Zn in an interstitial position in rock salt MgO was studied in an ML model of the study of a defect (r2SCAN, against HSE06's band edges) (remark: further charges may be stable), where its defect's formation energy in mid-gap, under the growth that favours it equals 6.55 eV.